ML estimates for real and hypothetical materials.

Cs3LaF7 (Cm)
functional: ML-DFT (r2SCAN)
m_h*: 11.3 m₀

a-Y-Si-La-O (cation ratio Y:Si:La = 40:30:30)
functional: an ML model of a learned potential
ρ: 4.87 g/cm^3

Cu1 Ga3 O5 (No. 12)
functional: ML-r²SCAN and HSE06
static dielectric constant: 10.4

amorphous Sb27Se19S26Te28
functional: ML-r²SCAN with HSE06's shift
remark: a learned potential made the glass; this method failed a lab check
estimated Tauc band gap: 0.92 eV